Machine-learning estimates, not calculations

ML-r2SCAN+rVV10 gives hexagonal Dy (10-10)/orthorhombic Gd₃GaO₆ (110) (remark: this method failed a lab check: work of separation) a work of separation of 1.98 J/m².